Machine-learning estimates, not calculations

- Fm-3m TiN(100)/P4/nmm PrOBr(001) stack: surrogate r2SCAN+rVV10 (remark: this method failed a lab check: work of separation) work of separation 0.48 J/m^2
- I4/mmm La2BiO2(101)/P63/mmc Re(0001) stack: surrogate r2SCAN+rVV10 work of separation 2.01 J/m^2